CrZrO4 (P1); ML-r2SCAN+U; CBM effective mass 5.1 mₑ
Ga₁₀Re₂Ni₅Te₃O₃₀ (P1̄); ML-r2SCAN+U; CBM effective mass 7.4 mₑ
Hg₃Mo₈Se₁₆ (R3̄m); ML-r2SCAN+rVV10; CBM effective mass 1.18 mₑ
C₁₁H₁₂O₇S (P2₁/m); ML-r2SCAN+rVV10; CBM effective mass 5.4 mₑ
SrUO2(TeO3)2 (C2/m); ML-r2SCAN+rVV10; CBM effective mass 22.7 mₑ
C10H28Cl2N2O2S2 (P-1); ML-r2SCAN+rVV10; CBM effective mass 2.53 mₑ
N₆H₁₈Br₃InO₃S₃ (P1̄); ML-r2SCAN+rVV10; CBM effective mass 0.64 mₑ
Be₃(BO₃)P (P6₃/mmc); ML-r2SCAN; CBM effective mass 0.54 mₑ